# Machine-learning estimates for known or invented materials

ML-r²SCAN+D3 gives amorphous Se16Ge28Ga23S33 (remark: a learned potential made the glass) a predicted gap without tail states of 1.69 eV.